A fitted model's guesses for known or invented materials (not simulated directly):

We ran ML-r2SCAN+U+rVV10 on a learned potential's paths on Ca migration by the vacancy mechanism in CaCd3CoCl10 [Pnnm] (charge: 2, path: the easiest) and found that its migration energy is 1.39 eV.
We ran ML-r2SCAN+U on a learned potential's paths on Li vacancy migration in Li3Mg2Cr3CoF18 [#65] (ion charge: 1, path: the easiest) and found that its migration energy is 0.83 eV.
When Cu hopping between interstitial positions in SrCu5 intermetallic [#191] (path: the easiest) is calculated with ML-r2SCAN on a learned potential's paths, the migration energy is 0.18 eV.
When Ni hopping between interstitial positions in Ni6AuOs2 intermetallic [#136] (path: the easiest) is calculated with ML-r2SCAN on a learned potential's paths, the migration energy is 0.43 eV.